Note: every value here is a machine-learned estimate of the named method's result; none was calculated or measured. Some random noise has been added.

Applied to the silver interstitial at the interface of Ge(111) with an overlayer of Cr₃Ge (remark: an idealized interface), ML-DFT-r2SCAN gives the segregation energy per dopant atom as -2.26 eV.
Turning to the palladium interstitial located at the Ge(111)/MoSi₂ boundary (remark: an idealized interface), the ML-DFT-r2SCAN segregation energy amounts to -2.0 eV.
Evaluating the interface segregation energy (lowest-energy interface site minus semiconductor bulk site) for arsenic on the Ge sublattice at the junction of Ni₃Si (Cu3Au type) and Ge(110) (remark: an idealized interface) with ML-DFT-r2SCAN gives about -1.2 eV.
If ML-DFT-r2SCAN is used for one boron atom in an interstitial position sitting between the Hf₅Ge₃ film and the Si(110) surface (remark: an idealized interface), the resulting interface segregation energy is about -3.84 eV.
Result for one fluorine atom in an interstitial position located at the SiGe(110)/ZrVSi boundary (remark: an idealized interface), ML-DFT-r2SCAN level, bulk-to-interface segregation energy: -1.2 eV.
Estimated bulk-to-interface segregation energy for one hydrogen atom in an interstitial position at the interface of Si(111) with an overlayer of Sb (arsenic type) (remark: an idealized interface) (ML-DFT-r2SCAN): -1.2 eV.
For beryllium substituting for Si where YRh meets Si(111) (remark: an idealized interface), ML-DFT-r2SCAN gives the segregation energy (final minus initial energy as the dopant leaves the semiconductor interior for the best interface site) as -1.7 eV.
For the interface segregation energy (referenced to the dopant inside the semiconductor, negative if the best interface site attracts it) of arsenic on a host lattice site where Ni₂B meets Ge(111) (remark: an idealized interface), ML-DFT-r2SCAN yields about -0.84 eV.
As for an interstitial nitrogen atom at the interface that SiGe(110) forms with PdSi (remark: an idealized interface), the best-site segregation energy with ML-DFT-r2SCAN comes out at about -2.25 eV.
Question: For a single chromium interstitial at the plane of contact between Yb and SiGe(110) (remark: an idealized interface), what is the interface segregation energy in ML-DFT-r2SCAN? Answer: -1.4 eV.
If ML-DFT-r2SCAN is used for molybdenum at an interstitial site at the junction of NbH₂ and Si(110) (remark: an idealized interface), the resulting energy of segregation (dopant at the optimal interface site minus dopant in the semiconductor) is about -2.3 eV.
We report the ML-DFT-r2SCAN bulk-to-interface transfer energy (dopant energy at the best interface site minus that in the semiconductor) for boron substituting for Si at the interface of Sc (hcp) on SiGe(100) (remark: an idealized interface) as about -1.08 eV.
Using ML-DFT-r2SCAN, we find that the segregation energy (final minus initial energy as the dopant leaves the semiconductor interior for the best interface site) for indium substituting for Ge at the interface between FeGe and Ge(100) (remark: an idealized interface) is -0.4 eV.
This section concerns gold at an interstitial site where Yb (fcc) meets Ge(110) (remark: an idealized interface), whose bulk-to-interface transfer energy (dopant energy at the best interface site minus that in the semiconductor) in ML-DFT-r2SCAN is -3.13 eV.
With the ML-DFT-r2SCAN functional, the interfacial segregation energy for the titanium interstitial at the interface between YAs (rock salt) and Si(100) (remark: an idealized interface) works out to -0.7 eV.
We report the ML-DFT-r2SCAN energy of segregation (dopant at the optimal interface site minus dopant in the semiconductor) for the Hf (hcp)/SiGe(100) interface with arsenic on a host lattice site (remark: an idealized interface) as -1.3 eV.
In the case of a single scandium interstitial where V meets Si(110) (remark: an idealized interface), the interface segregation energy (lowest-energy interface site minus semiconductor bulk site) from ML-DFT-r2SCAN is -3.0 eV.
